Within ML-r2SCAN+U shifted to the HSE06 gap, triclinic ZnMn2(PO4)2 in P1, #1 is found to have a ν_d of 59.5.

MnIn(NO3)2 in P1 was studied in ML-r2SCAN+U shifted to the HSE06 gap, where its ν_d equals 18.8.